Machine-learned estimates follow: all values approximate what the named method would give, and none is a calculation or measurement. Some random noise has been added.

The ML-predicted r2SCAN+rVV10 number for the interfacial work of separation of an interface holding an amount of Mn equivalent to 0.42 ML between Pt3Sn(111) and O-ended PdCoO2(0001) (delafossite structure) (remark: this method has passed no lab check, and failed one on pairs that react) is 2.3 J/m².
In the ML-predicted HSE06 description of the W_C substitutional defect paired with a substitutional Cd atom at nearest-neighbour distance in diamond, the pair binding energy (neutral charge states, negative if unbound) is about 1.24 eV.
We consider bixbyite Sc2O3 with Se occupying one O site sitting right next to an interstitial Au atom (remark: all defects neutral), for which the ML-predicted HSE06 pairwise binding energy is 0.87 eV.
The table lists the ML-predicted HSE06 defect-pair binding energy for the nearest-neighbour pair of the Ga-on-Si substitution and Bi on the Si sublattice in SiGe, ordered as zinc blende (the real alloy is random) (remark: all defects neutral) as 1.63 eV.
For one C atom in place of a host Se atom immediately neighbouring the Ag interstitial in ZnSe (F-43m), the ML-predicted HSE06 pair binding strength (energy by which the neutral pair lies below its separate neutral constituents) is 2.32 eV.
Here the segregation energy (dopant energy at the best interface site minus that inside the semiconductor) for an extra Zr atom between lattice sites at the boundary between Si(001) and a film of amorphous Al2O3 (remark: an idealized interface; a learned potential made the glass) is given by ML-predicted r2SCAN as about -1.9 eV.
ML-predicted HSE06 | Si (Fd-3m) containing the C_i defect attached to a dopant-vacancy complex of composition Zn4V | incremental binding energy (separate cluster and interstitial minus the combined complex, all neutral) | about 3.6 eV
Estimated impurity-modified work of separation for the Ag(111)-on-Al-ended Ti2AlC(0001) (211 MAX structure) interface carrying O at 4.7 atoms per nm² (remark: not checked against measurements) (ML-predicted r2SCAN): about 1.71 J/m2.
The ML-predicted HSE06 binding energy (neutral pair relative to its separate neutral parts, positive if bound) for the nearest-neighbour pair of an interstitial H atom and a single Ag interstitial in SiGe is 0.9 eV.
Entry for the C-on-O substitution directly beside B at a site normally held by Al in Al2O3 (C2/m): ML-predicted HSE06 pair stabilization energy (energy saved by combining two neutral defects into a neutral complex) = 0.5 eV.
Going by ML-predicted r2SCAN, the interface segregation energy (referenced to the dopant inside the semiconductor, negative if the best interface site attracts it) for substitutional Te at the plane of contact between TiGa3 and Si(001) (remark: an idealized interface) should be about -1.3 eV.
For the relaxed interfacial work of separation of a film of Ir(111) on delafossite-type PtCoO2(11-20) with 4.3e14 N atoms per square centimetre at the interface (remark: not checked against measurements), ML-predicted r2SCAN yields 1.3 J/m².
For the NiAl(110)/B-ended ZrB2(0001) (aluminium diboride structure) interface after the addition of H at a dose of 1.4e15 cm^-2 (remark: not checked against measurements), ML-predicted r2SCAN gives the work of separation after relaxation as 0.6 J/m2.
Applied to the Cu(001)/B-ended aluminium diboride-type TaB2(0001) interface with 7.6 atoms of S per square nanometre (remark: this method has passed no lab check, and failed one on pairs that react), ML-predicted r2SCAN+rVV10 gives the relaxed work of separation (impurity left on the energetically preferred surface) as 0.4 J/m2.
The ML-predicted r2SCAN functional places the interfacial segregation energy for the ZrGe2/Ge(001) heterointerface hosting one Zn atom in an interstitial position (remark: an idealized interface) at -2.2 eV.
Note that the ML-predicted r2SCAN segregation energy (best interface site versus semiconductor bulk, negative values favour pile-up) for Ga on a host lattice site at the Si(111) face beneath a layer of Sn (white tin) (remark: an idealized interface) is -0.67 eV.
